Estimated by a model fitted to DFT

Q: What does estimated DFT-r2SCAN give for Ru migration by the interstitial mechanism in MoS2 [P63/mmc] (bulk 2H, charge 0)?
A: The migration barrier is 1.33 eV.

Task: estimate the estimated DFT-HSE06 result for migration of the W interstitial in tetragonal stannous oxide [P4/nmm] (charge state +2).
Answer: migration barrier 1.26 eV

Q: What does surrogate DFT-HSE06 give for migration of the Mg interstitial in zincblende zinc telluride [F-43m] (charge state 0)?
A: The migration barrier is 1.02 eV.

Q: What does ML-predicted DFT-r2SCAN give for migration of the C interstitial in zincblende cadmium telluride [F-43m] (charge state 0)?
A: The migration barrier is 0.7 eV.